Q: What does ML-DFT (r2SCAN) give for Sr5Ga8Si2Ge2 (space group P-3m1)?
A: The E_form is -0.52 eV/atom.

Task: estimate the ML-hybrid DFT (HSE06) result for Ag₂CuF₈ (space group #14).
Answer: high-frequency dielectric constant ε_∞ 3.21

Q: What does ML-r2SCAN+rVV10 with HSE06 band edges give for P42/mnm TaO2(100) on P21/c LaVO4(001) (remark: this method failed a lab check)?
A: The n-SBH is 0.72 eV.

Q: What does ML-r2SCAN+rVV10 give for BiHInRb (space group #156)?
A: The hole effective mass m_h* is 0.36 m_e.

Task: estimate the ML-r2SCAN with hybrid band edges result for amorphous Mg₀.₇Ga₀.₃O₁.₁₅ on a Si substrate (remark: a learned potential made the glass; this method failed a lab check).
Answer: ΔE_c (Mg₀.₇Ga₀.₃O₁.₁₅ relative to Si) 0.64 eV

Q: What does ML-r2SCAN with hybrid band edges give for amorphous P₀.₇Al₀.₃O₂.₂ on an InAs substrate (remark: a learned potential made the glass; this method failed a lab check)?
A: The ΔE_c (P₀.₇Al₀.₃O₂.₂ relative to InAs) is 5.11 eV.

Q: What does an ML model of the study of a defect (r2SCAN+rVV10, against HSE06's band edges, with one trapped carrier's self-interaction removed) give for Li_Cd in AlAsCdS (space group #160) (remark: further charges may be stable)?
A: The ΔE_f of the defect at midgap under optimal growth conditions for its formation is 0.54 eV.

Task: estimate the ML-DFT (r2SCAN) result for Fe₂₆Y₁₉Si₅₅ glass (at.%) (remark: a learned potential made the glass; the modulus is about 15% above a fully relaxed glass's).
Answer: modulus of elasticity 122 GPa